To the reader: each result here is what a machine-learned model estimates the named functional would give, not a calculation or measurement. Some random noise has been added.

If surrogate HSE06 is used for the carbon–oxygen complex (C_As–O_i) in CuAu-type In0.5Ga0.5As (chemically ordered alloy), the resulting binding energy Eb (neutral pair from neutral constituents, energy released on pairing) is about 0.8 eV.
The short answer is that the surrogate r²SCAN segregation energy (best interface site versus semiconductor bulk, negative values favour pile-up) for substitutional Mg on the Ge site sitting between the VSi2 film and the Ge (100) surface (remark: an idealized interface) is about -1.0 eV.
System: an interstitial Zr atom where Y2C meets Si (100) (remark: an idealized interface); functional: surrogate r²SCAN; segregation energy (energy change on moving the dopant from inside the semiconductor to its most stable interface site): about -1.34 eV.
Within the surrogate HSE06 approximation, the Eb (positive = bound) for neutral defects for substitutional Y complexed with interstitial Zn (Y_Si–Zn_i) in diamond cubic silicon (Fd-3m) takes the value about 2.29 eV.
Next is As on O's site next to interstitial Ru in Cu2O (Pn-3m), where surrogate HSE06 puts the complex binding energy (neutral pair from neutral constituents, energy cost of separating the pair) at 2.3 eV.
In the case of YVO4 (110) coated with Ru (0001), with H at 6.3 atoms per nm² at the boundary (remark: this method failed a lab check: a work of adhesion's change between two substrates), the film-substrate work of separation (including relaxation, with the impurity remaining on the surface where it is more stable) from surrogate r²SCAN+rVV10 is 0.9 J m-2.
Surrogate r²SCAN segregation energy per atom (most stable interface position minus a position inside the semiconductor) for the Te_Si substitutional defect at the plane of contact between a-Ta0.8Zr0.2O2.4 and SiGe3 (001) (remark: an idealized interface; a learned potential made the glass): about -2.0 eV.
Based on surrogate r²SCAN+rVV10, the separation energy per unit area (after relaxation, impurity kept on the side that minimizes the energy) for the Mg (0001)/TiN (001) stack with 4.1 atoms of F per square nanometre between the layers (remark: this method has passed no lab check, and failed one on pairs that react) is estimated at about 0.93 J m-2.
The predicted binding energy for neutral defects (energy released on pairing) for the La–H complex (La<sub>Si</sub>–H<sub>i</sub>) in 4H-SiC, using surrogate HSE06, is 4.1 eV.
What does surrogate HSE06 give for the binding energy Eb (neutral defects, isolated defects minus complex) of a complex of interstitial hafnium and chlorine on the sulfur site in cubic ZnS? about 0.2 eV.
Evaluating the relaxed adhesion energy (work per area to split the interface, minimized over which surface keeps the impurity) for Al (111) bonded to LaB6 (111) with 10.1 atoms of S per square nanometre in between (remark: not checked against measurements) with surrogate r²SCAN gives 0.2 J m-2.
Evaluating the interface segregation energy (lowest-energy interface site minus semiconductor bulk site) for an interface between Hf2Pd (relaxed from COD 1522586) and Si (100) containing Te on the Si sublattice (remark: an idealized interface) with surrogate r²SCAN gives -2.4 eV.
Entry for a complex of carbon substituting for silicon and magnesium substituting for silicon in zinc blende SiGe (ordered alloy structure): surrogate HSE06 binding energy (positive if they attract) (between neutral defects) = 0.14 eV.
